Output of a DFT surrogate for known or invented materials (not calculations):

## Pd$_2$Sr$_8$SeN$_6$ (R$\bar{3}$m, no. 166)
ML-r²SCAN results
remark: without LO-TO splitting
ω$_{max}$(Γ): 591 cm⁻¹

## TiAlTmO$_5$ (Amm2, no. 38)
ML-r²SCAN results
remark: without LO-TO splitting
ω$_{max}$(Γ): 834 cm⁻¹